Learned estimates of DFT results for possibly hypothetical materials (not simulated directly)

BaFeF$_{5}$ (C2/c), (20$\bar{1}$)-oriented surface; ML-DFT-r2SCAN; predicted band gap at the surface: 3.2 eV